Machine-learning estimates, not calculations

| Formula | Symmetry | Case | Theory | Migration barrier [eV] |
|---|---|---|---|---|
| orthorhombic Si₂N₂O | Cmc2₁, no. 36 | interstitial hafnium diffusion, q=+1 | surrogate r²SCAN | 1.08 |
| monoclinic ZrO₂ | P2₁/c, no. 14 | interstitial antimony diffusion, q=+3 | surrogate r²SCAN | 2.45 |
| zincblende GaAs | F4̄3m, no. 216 | interstitial bismuth diffusion, q=+3 | ML-predicted r²SCAN | 1.46 |
| GaP | F-43m | La migration by the interstitial mechanism, zinc-blende, charge +3 | surrogate r²SCAN | 1.46 |
| AlN | P63mc | Ar migration by the interstitial mechanism, wurtzite, charge 0 | estimated r²SCAN | 1.08 |
| zincblende ZnTe | F4̄3m, no. 216 | interstitial tungsten diffusion, q=+6 | surrogate r²SCAN | 1.84 |
| CaF2 | Fm-3m | Zr migration by the interstitial mechanism, fluorite-type, charge +4 | estimated r²SCAN | 3.02 |
| β-Si₃N₄ | P6₃/m, no. 176 | interstitial manganese diffusion, q=+1 | ML-estimated HSE06 | 0.2 |
| Ru | P63/mmc | Hf migration by the vacancy mechanism, hcp, on Ru's site, paired with a vacancy of Ru | surrogate r²SCAN | 2.58 |
| bcc W | Im3̄m, no. 229 | v_W-mediated As_W diffusion | surrogate r²SCAN | 2.11 |
| anatase TiO₂ | I4₁/amd, no. 141 | interstitial tantalum diffusion, q=+5 | surrogate r²SCAN | 2.26 |
| tetragonal SrTiO₃ | I4/mcm, no. 140 | v_O-mediated Cl_O diffusion, q=+1 | ML-estimated r²SCAN | 2.77 |